Q: What does ML-DFT-r2SCAN give for Ca<sub>4</sub>Fe<sub>3</sub>Al (space group I4/mmm, No. 139)?
A: The stiffness coefficient c<sub>12</sub> is 19 GPa.